Estimates, from a fitted model

Columns: ML-estimated incompressibility [GPa]; ML-estimated formation enthalpy [eV/atom]
Nd4Si4V5Y22, 51, -0.30
Ag0.75Na0.25CrS2O8, 57, -1.63
ReB9Ir21, 342, -0.18
Fe0.08Mn0.92N, 164, -0.45
F15K3Mg3Mo, 41.9, -3.32
Zr12Si3SnC8, 164, -0.98
HfO4, 110, -2.24
Ce2SiNi9, 148, -0.43
Gd2BaSe4, 54, -2.21
ZrNbInC, 157, -0.67
CuHg2S3, 60, -0.25
Mo0.28Te0.72O3, 84, -1.22
RbHP2Se2O12, 34.4, -1.59
TlRh, 124, -0.06
Rh4In5, 140, -0.50
Sm3.91Ca1.09Ge4 (Pnma), 69, -0.90
Re7C3, 398, -0.09
Ba2YCu2.4Fe0.6O6.85, 108, -2.26
Ti2BS (P63/mmc), 163, -1.24
Na2CuI3, 17.1, -1.08
Cd2Te3, 29.7, -0.32
LuInFe2, 99, -0.23
CsP2, 13.8, -0.54
Mn2AlC, 137, -0.20
SrKNO4, 37.6, -1.70
Li4SnO3, 51, -1.93
Sr3Tb2W3O15, 113, -3.02
TlPb2Br5, 18.8, -0.97
Cs3PrF6, 27.2, -3.47
GeSb, 40.8, -0.02
Zr13Ti, 92, -0.06
PrRu4Ir12, 285, -0.10